Surrogate-model predictions for materials that may not exist (not calculations).

When amorphous B85Ba15 oxide is calculated with ML-r2SCAN+rVV10 (remark: a learned potential made the glass), the density is 2.9 g/cm³.
We ran ML-r2SCAN+U on Nb2Cu7PtF22 (space group P1) and found that its predicted band gap is 0.1 eV.
When the (301) tetragonal MnSr8Te5 surface (space group I-4) is calculated with ML-r2SCAN+rVV10, the surface energy is 0.6 J/m².
We ran ML-r2SCAN+rVV10 with HSE06 band edges on Au(111)/ThO2(110) and found that its electron barrier is 4.3 eV.